Machine-learning estimates, not calculations

Calculations on an indium–manganese defect pair (In_{Si}–Mn_{i}) in 4H-SiC in P63mc with ML-predicted HSE06 yield a complex binding energy (In_{Si}′ + Mn_{i}^{•} -> (In_{Si}-Mn_{i})^{×}, energy cost of separating the pair) of 0.82 eV.

With ML-predicted r²SCAN, we obtain for arsenic hopping between interstitial positions in zinc-blende GaP (1- charge state) a migration barrier of 0.92 eV.

With ML-predicted HSE06, we obtain for a manganese–rhenium defect pair (MnZr–ReZr) in baddeleyite (ZrO2) a complex binding energy (Mn_{Zr}^{×} + Re_{Zr}^{•••} -> (Mn_{Zr}-Re_{Zr})^{•••}, energy cost of separating the pair) of 0.19 eV.

With ML-predicted HSE06, we obtain for C on Ga's site next to interstitial Na in beta-Ga2O3 in C2/m a complex binding energy (C_{Ga}^{•} + Na_{i}^{•} + 2 e⁻ -> (C_{Ga}-Na_{i})^{×}, energy cost of separating the pair) of 0.87 eV.

With ML-HSE06, we obtain for a cadmium–cobalt defect pair (Cd_{In}–Co_{i}) in zinc-blende InP in F-43m (remark: shallow levels aren't counted) a trap level Et − Ev (+/0) of 0.61 eV.

Calculations on N on O's site next to interstitial Li in wurtzite BeO in P63mc with surrogate HSE06 yield a complex binding energy (N_{O}^{×} + Li_{i}^{•} -> (N_{O}-Li_{i})^{•}, energy cost of separating the pair) of 0.19 eV.

Calculations on a phosphorus–silicon defect pair (PHf–SiHf) in monoclinic HfZrO4 in Pc (modeled as an ordered alloy) with ML-estimated HSE06 (remark: shallow levels aren't counted) yield a trap depth Ec − Et (2+/+) of 4.74 eV.

Calculations on Nb on Ga's site next to interstitial Li in wurtzite GaN in P63mc with surrogate HSE06 yield a complex binding energy (Fermi level at the conduction band minimum, energy cost of separating the pair) of 0.27 eV.

Calculations on a carbon–iron defect pair (C_{Sc}–Fe_{i}) in cubic Sc2O3 in Ia-3 with estimated HSE06 (remark: shallow levels aren't counted) yield a trap level Et − Ev (4+/3+) of 1.17 eV.

Calculations on a defect pair of hydrogen in an interstitial position and vanadium in an interstitial position in diamond (C) with ML-predicted HSE06 (remark: shallow levels aren't counted) yield a trap depth Ec − Et (+/0) of 2.08 eV.

Calculations on an yttrium–zinc defect pair (YLa–ZnLa) in A-type La2O3 with estimated HSE06 yield a complex binding energy (Y_{La}^{×} + Zn_{La}^{×} -> (Y_{La}-Zn_{La})^{×}, energy cost of separating the pair) of 0.15 eV.

Calculations on a lanthanum–hydrogen defect pair (La_{Ga}–H_{i}) in zinc-blende GaAs in F-43m with ML-predicted HSE06 yield a complex binding energy (Fermi level in the middle of the gap, energy cost of separating the pair) of 0.36 eV.